Estimated by a model fitted to DFT

CoAl(110) grown on Ni2Si(100); ML-predicted r2SCAN+rVV10; work of separation: 3.78 J/m²
Pt3Te4(0001) grown on tetragonal PbTiO3(100); ML-predicted r2SCAN+rVV10 (remark: this method failed a lab check: work of separation); work of separation: 0.44 J/m²
Fm-3m NbN(100) on Fd-3m NdPt2(111); ML-predicted r2SCAN+rVV10; work of separation: 2.25 J/m²
SnO2(101) grown on BaSb2O6(11-20); ML-predicted r2SCAN+rVV10; work of separation: 1.47 J/m²
Cr2AlC(0001) grown on BaWO4(101); ML-predicted r2SCAN+rVV10 (remark: this method failed a lab check: work of separation); work of separation: 0.68 J/m²
I4/m Hf5Te4(110) on Fm-3m MnS(100); ML-predicted r2SCAN+rVV10 (remark: this method failed a lab check: work of separation); work of separation: 0.98 J/m²
La(001) on a GaPO4(01−12) (berlinite type) substrate; ML-predicted r2SCAN+rVV10 (remark: this method failed a lab check: a work of adhesion's change between two substrates); work of separation: 2.24 J/m²
I-42d MgSiAs2(101) on P-42m AgIn5Se8(001); ML-predicted r2SCAN+rVV10; work of separation: 0.73 J/m²
I4/mcm Ta2Ni(101) on P21/c Ca3WO6(10-1); ML-predicted r2SCAN+rVV10 (remark: this method failed a lab check: work of separation); work of separation: 2.24 J/m²
Fm-3m YH2(111) on Pm-3m FeCo(110); ML-predicted r2SCAN+rVV10; work of separation: 2.34 J/m²
Ce(111) on an InTaO4(010) (wolframite type) substrate; ML-predicted r2SCAN+rVV10 (remark: this method failed a lab check: a work of adhesion's change between two substrates); work of separation: 2.56 J/m²
LaPt2(110) grown on Mo2GaC(10-12); ML-predicted r2SCAN+rVV10; work of separation: 2.67 J/m²
Fm-3m Cu(110) on P-6m2 WN(0001); ML-predicted r2SCAN+rVV10; work of separation: 4.46 J/m²
monoclinic MoO2(10-1) grown on TaSi2(0001); ML-predicted r2SCAN+rVV10; work of separation: 2.3 J/m²
NiGe(101) grown on YB4(100); ML-predicted r2SCAN+rVV10; work of separation: 2.79 J/m²
Ti3AlC2(0001) grown on NdTe(100); ML-predicted r2SCAN+rVV10; work of separation: 2.1 J/m²
P63/mmc AuSn(10-11) on P21/m TaSe3(001); ML-predicted r2SCAN+rVV10; work of separation: 0.78 J/m²
AuSn(0001) grown on Ba5Ta4O15(0001); ML-predicted r2SCAN+rVV10 (remark: this method failed a lab check: work of separation); work of separation: 0.63 J/m²
LiNbO2(0001) grown on K3Sb(0001); ML-predicted r2SCAN+rVV10; work of separation: 0.98 J/m²
Ti3AlC2(0001) grown on TiGa3(112); ML-predicted r2SCAN+rVV10; work of separation: 3.77 J/m²
P63/mmc Lu(10-10) on P21/m ZrS3(001); ML-predicted r2SCAN+rVV10 (remark: this method failed a lab check: work of separation); work of separation: 2.67 J/m²
Ba2MgWO6(100) grown on monoclinic Al2O3(100); ML-predicted r2SCAN+rVV10; work of separation: 1.9 J/m²
LaBi(100) grown on CsBr(110); ML-predicted r2SCAN+rVV10 (remark: this method failed a lab check: work of separation); work of separation: 0.27 J/m²
Im-3m Ta(110) on I4/mcm Mo5Si3(100); ML-predicted r2SCAN+rVV10; work of separation: 4.75 J/m²
Pnma Co2Si(001) on Fm-3m ThSe(100); ML-predicted r2SCAN+rVV10; work of separation: 2.66 J/m²
Ag2F(10-10) grown on XeF2(101); ML-predicted r2SCAN+rVV10 (remark: this method failed a lab check: work of separation); work of separation: 0.45 J/m²
BaMoO3(100) grown on Pt2Si(100); ML-predicted r2SCAN+rVV10; work of separation: 1.77 J/m²
SrGa4(103) grown on HfSi2(001); ML-predicted r2SCAN+rVV10; work of separation: 1.72 J/m²
Na(110) grown on Bi2O2Te(103); ML-predicted r2SCAN+rVV10 (remark: this method failed a lab check: work of separation); work of separation: 0.92 J/m²
SrCuAs(0001) grown on hexagonal ZnS(10-10); ML-predicted r2SCAN+rVV10; work of separation: 0.78 J/m²
HfPdSn(100) grown on La2SiO5(010); ML-predicted r2SCAN+rVV10; work of separation: 1.2 J/m²
P6/mmm SrPd5(0001) on P63/mmc Tm(0001); ML-predicted r2SCAN+rVV10; work of separation: 4.59 J/m²